Compound	Symmetry	Theory	Remark	Minimum lattice thermal conductivity [W/(m·K)]
rhombohedral YbFrS2	#166	ML-r2SCAN+rVV10	-	0.44
G-phase Ni16Ti6Ge7	-	ML-r2SCAN meta-GGA	probably metallic, and in good metals electrons carry most of the heat	1.4
orthorhombic MoAl10ScMg	#65	ML-r2SCAN meta-GGA	probably metallic, and in good metals electrons carry most of the heat	1.4
monoclinic RhNiSe4	#14	ML-r2SCAN meta-GGA	probably metallic, and in good metals electrons carry most of the heat	0.8
trigonal SnNiIn10Ca3	#162	ML-r2SCAN meta-GGA	probably metallic, and in good metals electrons carry most of the heat	0.40
trigonal Al2MoV3N2	#156	ML-r2SCAN meta-GGA	probably metallic, and in good metals electrons carry most of the heat	1.8
cubic GaZnAu	#216	ML-r2SCAN meta-GGA	probably metallic, and in good metals electrons carry most of the heat	0.44
tetragonal ZnIr4Ca2P3	#115	ML-r2SCAN meta-GGA	probably metallic, and in good metals electrons carry most of the heat	0.9
trigonal Ru2SmSi2	#164	ML-r2SCAN meta-GGA	probably metallic, and in good metals electrons carry most of the heat	1.0
monoclinic Cu3Sc2Se6O18	#14	ML-r2SCAN meta-GGA	-	0.9
orthorhombic Au20GaTi21Mg7	#44	ML-r2SCAN meta-GGA	probably metallic, and in good metals electrons carry most of the heat	0.73
triclinic Mg3S4	#2	ML-r2SCAN meta-GGA	-	1.1
tetragonal Al4Ir5Pr	#123	ML-r2SCAN meta-GGA	probably metallic, and in good metals electrons carry most of the heat	1.0
monoclinic Mo3Lu2Si4	#14	ML-r2SCAN meta-GGA	probably metallic, and in good metals electrons carry most of the heat	1.2
cubic Pt24Fe3Ga4Zn	#212	ML-r2SCAN meta-GGA	probably metallic, and in good metals electrons carry most of the heat	0.80
orthorhombic Zn4RuSc5	#65	ML-r2SCAN meta-GGA	probably metallic, and in good metals electrons carry most of the heat	0.9
rhombohedral Ba7PdB6O18	#148	ML-r2SCAN meta-GGA	-	0.9
monoclinic CrSrF5	#15	ML-r2SCAN+U	-	1.0
tetragonal Ga2Hf3	#136	ML-r2SCAN meta-GGA	probably metallic, and in good metals electrons carry most of the heat	0.74
Y6Ge2AsS3	C2/m	ML-r2SCAN+rVV10	probably metallic, and in good metals electrons carry most of the heat	0.8
SrNiZn3	I4mm	ML-r2SCAN meta-GGA	probably metallic, and in good metals electrons carry most of the heat	0.59
orthorhombic Cu2Pt3Mg	#65	ML-r2SCAN meta-GGA	probably metallic, and in good metals electrons carry most of the heat	0.82
orthorhombic Au2IrLa	#63	ML-r2SCAN meta-GGA	probably metallic, and in good metals electrons carry most of the heat	0.46
monoclinic Bi5YO9	#14	ML-r2SCAN meta-GGA	-	0.64
tetragonal RhRbGe3	#107	ML-r2SCAN meta-GGA	probably metallic, and in good metals electrons carry most of the heat	0.55
orthorhombic InRhBa2Ge4	#40	ML-r2SCAN meta-GGA	probably metallic, and in good metals electrons carry most of the heat	0.51
FeCoCu2Be3	Cmcm	ML-r2SCAN meta-GGA	probably metallic, and in good metals electrons carry most of the heat	1.7
monoclinic YLaCaTe4	#15	ML-r2SCAN+rVV10	-	0.38
Sr2MgZn	Amm2	ML-r2SCAN meta-GGA	probably metallic, and in good metals electrons carry most of the heat	0.34
orthorhombic Ga2Y3La	#26	ML-r2SCAN meta-GGA	probably metallic, and in good metals electrons carry most of the heat	0.50
monoclinic Sc8P4Se3	#12	ML-r2SCAN meta-GGA	probably metallic, and in good metals electrons carry most of the heat	1.1
orthorhombic AlIn2Zn3Zr3	#38	ML-r2SCAN meta-GGA	probably metallic, and in good metals electrons carry most of the heat	0.9